A fitted model's guesses for possibly hypothetical materials (not first-principles results).

ML-r2SCAN gives Sr₂(CN₂)Cl₂ in C2/m a n of 1.71.
ML-r2SCANh, of the electrons alone, at long wavelengths gives Rb₃IO₅ in P4/nmm a n of 1.604.